Rough figures, taken from calculations and perturbed at random.

The entry for the Sr–H complex (Sr_Hf–H_i) in baddeleyite-type HfO2 records the approximate HSE06 hybrid DFT metastable ε(0/-) − Ev as about 0.77 eV.
At the approximate r2SCAN meta-GGA level, the metastable ε(0/-) − Ev for the C–N complex (C_O–N_O) in monoclinic Ga2O3 is about 1.4 eV.
For the metastable ε(3+/2+) − Ev of the Sc–Si complex (Sc_Si–Si_C) in 4H-SiC, approximate HSE06 hybrid DFT yields about 1.05 eV.
The approximate r2SCAN meta-GGA value of the metastable ε(0/-) − Ev for the F–Si complex (F_O–Si_Ge) in alpha-quartz GeO2 (remark: F_O–Si_Ge(-1) has rearranged away from the named sites) is about 3.40 eV.
We report the approximate r2SCAN meta-GGA metastable ε(-/2-) − Ev for the Ge–N complex (Ge_Zr–N_O) in monoclinic ZrO2 as about 3.12 eV.
If you need the metastable ε(0/-) − Ev for the C–Ti complex (C_O–Ti_Ga) in beta-Ga2O3, approximate HSE06 hybrid DFT gives 2.92 eV.
Next is the Ge–N complex (Ge_Al–N_i) in wurtzite AlN (P63mc) (remark: the host may rearrange around Ge_Al–N_i(-4); Ge_Al–N_i(-4) may not be converged), where approximate HSE06 hybrid DFT puts the metastable ε(3-/4-) − Ev at about 4.96 eV.
Approximate HSE06 hybrid DFT predicts the metastable ε(0/-) − Ev for Ga on Ge's site next to a vacancy of O in rutile GeO2 (P42/mnm) to be 3.1 eV.
The approximate HSE06 hybrid DFT number for the metastable ε(0/-) − Ev of the C–O complex (C_Si–O_i) in β-Si3N4 (P63/m) (remark: C_Si–O_i(0) can rearrange into a lower defect; C_Si–O_i can rearrange into a lower defect) is about 2.34 eV.
The entry for the S–Cu complex (S_O–Cu_i) in monoclinic HfO2 (P21/c) (remark: a level of S_O–Cu_i may be missing) records the approximate r2SCAN meta-GGA metastable ε(5+/4+) − Ev as about 0.0 eV.
Within approximate HSE06 hybrid DFT, the metastable ε(4+/3+) − Ev for the F–N complex (F_O–N_O) in monoclinic HfO2 comes to about 0.73 eV.
We consider the N–vacancy complex (N_As–V_As) in zinc-blende GaAs (F-43m) (remark: N_As–v_As can rearrange into a lower defect), for which the approximate r2SCAN meta-GGA metastable ε(0/-) − Ev is 0.79 eV.
In this work, the metastable ε(+/0) − Ev for F on O's site next to a vacancy of Al in rhombohedral LaAlO3 (R-3c) (remark: the host may rearrange around F_O–v_Al(+1); the host may rearrange around F_O–v_Al(0)) at the approximate r2SCAN meta-GGA level is 0.27 eV.
Modelling the N–N complex (N_O–N_O) in cubic Sc2O3 with approximate r2SCAN meta-GGA, one finds that the metastable ε(-/2-) − Ev is about 1.58 eV.
In this work, the metastable ε(2-/3-) − Ev for the C–W complex (C_O–W_Hf) in HfZrO4 (Pc, ordered alloy structure) at the approximate r2SCAN meta-GGA level is 4.01 eV.
We report the approximate HSE06 hybrid DFT metastable ε(-/2-) − Ev for the Ca–Ga complex (Ca_Zr–Ga_Zr) in monoclinic ZrO2 (P21/c) (remark: the host may rearrange around Ca_Zr–Ga_Zr(-1)) as about 2.4 eV.
When a vacancy on the Hf sublattice in HfO2 (Pca21) (remark: v_Hf can rearrange into a lower defect) is treated with approximate HSE06 hybrid DFT, the metastable ε(2-/3-) − Ev is 1.9 eV.
